Estimated by a model fitted to DFT

compound, functional, remark, work of separation [J m⁻²]
Pnma distrontium germanide (100) deposited on P4₁2₁2 silica(001), surrogate r2SCAN+rVV10, -, 3
I4̄2m Cu₂HgGeS₄(110) deposited on P6₃/mmc lithium peroxide (101̄0), surrogate r2SCAN+rVV10, -, 0.3
Pm3̄m scandium fluoride (110) deposited on Ibam silicon disulfide (010), surrogate r2SCAN+rVV10, -, 0.2
P6₃mc molybdenum mononitride (101̄0) deposited on Fdd2 Sr₃As₄(110), surrogate r2SCAN+rVV10, this method failed a lab check: work of separation, 1.5
Pm3̄m SrHg(100) deposited on Fm3̄m hafnium nitride (100), surrogate r2SCAN+rVV10, -, 1.5
P63mc AlN(0001)A on P63mc ZnO(0001)A, surrogate r2SCAN+rVV10, -, 2.8
Pbcn divanadium carbide (110) deposited on Ia3̄ indium oxide (110), surrogate r2SCAN+rVV10, this method failed a lab check: work of separation, 4
Pnnm copper diselenide (010) deposited on P4/mmm thallium tetrafluoroaluminate (001), surrogate r2SCAN+rVV10, this method failed a lab check: work of separation, 0.3
Fm-3m Pd(111) on Pm-3m AuZn(100), surrogate r2SCAN+rVV10, -, 3.7
P6₃/m Sr₃GaN₃(0001) deposited on P3̄m1 CaMg₂As₂(0001), surrogate r2SCAN+rVV10, -, 1.8
P4/nmm Ta₂Se(001) deposited on Im3̄m tantalum(110), surrogate r2SCAN+rVV10, -, 1.9
Fm3̄m scandium monoselenide (100) deposited on Fd3̄m SrPd₂(110), surrogate r2SCAN+rVV10, -, 1.8